a-HfO2/LuRu interface by ML-r2SCAN meta-GGA (remark: a learned potential made the glass) → work of separation with slabs frozen at the interface geometry 3.56 J m-2
a-HfSiO4/V3Ti interface by ML-r2SCAN meta-GGA (remark: a learned potential made the glass) → work of separation with slabs frozen at the interface geometry 2.71 J m-2